Machine-learning estimates, not calculations

At the ML-estimated r2SCAN+rVV10 level, R-3m CdCN2(01-12) on Cmce Ta3I7(001) shows an interface separation energy of 0.2 J m-2. According to ML-estimated r2SCAN+rVV10, the TbZn(110) (Pm-3m)/ScS(100) (Fm-3m) interface has an interface separation energy of 1.4 J m-2. At the ML-estimated r2SCAN+rVV10 level, Pnma PtSi(101) on Fm-3m Rh(100) shows an interface separation energy of 4.1 J m-2. According to ML-estimated r2SCAN+rVV10, the MgB2(10-10) (P6/mmm)/MgO(100) (Fm-3m) interface (remark: this method failed a lab check: work of separation) has an interface separation energy of 2.1 J m-2. At the ML-estimated r2SCAN+rVV10 level, Imm2 Cu2SnTe3(121) on C2/m TaSb2(10-1) shows an interface separation energy of 0.8 J m-2. According to ML-estimated r2SCAN+rVV10, the Be(10-11) (P6_3/mmc)/Pt2Ge3(001) (Pnma) interface has an interface separation energy of 2.4 J m-2. At the ML-estimated r2SCAN+rVV10 level, P63/mmc Tc(10-10) on P-6m2 MoP(0001) shows an interface separation energy of 5.5 J m-2. According to ML-estimated r2SCAN+rVV10, the La(001)/litharge-structured PbO(001) interface (remark: this method failed a lab check: a work of adhesion's change between two substrates) has a work of interfacial separation per unit area of 0.7 J m-2. According to ML-estimated r2SCAN+rVV10, the TbAs(100) (Fm-3m)/NiMnSb(111) (F-43m) interface has an interface separation energy of 2 J m-2. According to ML-estimated r2SCAN+rVV10, the NbN(10-10) (P-6m2)/Cu3Sn(001) (Pmmn) interface has an interface separation energy of 1.1 J m-2. According to ML-estimated r2SCAN+rVV10, the PtS(101) (P4_2/mmc)/TiNiSn(110) (F-43m) interface has an interface separation energy of 2.5 J m-2. At the ML-estimated r2SCAN+rVV10 level, the Sb(0001) (R-3m)/PdHg(110) (P4/mmm) interface shows an interface separation energy of 1.1 J m-2.